BiK$_2$Rb (space group Fm-3m, No. 225), V$_\text{K}$ center / ML-r²SCAN+rVV10 with HSE06 band edges (remark: further charges may be stable) / (-/0) defect level above the top of the valence band: 0.18 eV